A fitted model's guesses for known or invented materials (not calculations)

Task: estimate the ML-r2SCAN+rVV10 result for C6H8Au2O6 in P-1.
Answer: m_e* 2.2 mₑ

Q: What does ML-HSE06 with spin-orbit coupling where it matters, over all directions give for Y4SiC4 in I-43d (carriers: electrons)?
A: The m_e* is 0.4 mₑ.

Q: What does ML-HSE06 with spin-orbit coupling where it matters, over all directions give for HgAu2O4 in P4?
A: The m_e* is 1.0 mₑ.

Q: What does ML-r2SCAN+U give for KRbCo2F8 in Cmmm?
A: The m_e* is 30 mₑ.

Task: estimate the ML-r2SCAN+rVV10 result for Ra2GaGeCN2 in P-1.
Answer: m_e* 0.5 mₑ

Task: estimate the ML-r2SCAN+rVV10 result for Rb3PoF in Pm-3m.
Answer: m_e* 0.24 mₑ

Task: estimate the ML-DFT-r2SCAN result for NiSb2O6 in P-31m.
Answer: m_e* 0.3 mₑ

Task: estimate the ML-DFT-r2SCAN result for Sr3CaO4 in Cmmm.
Answer: m_e* 0.5 mₑ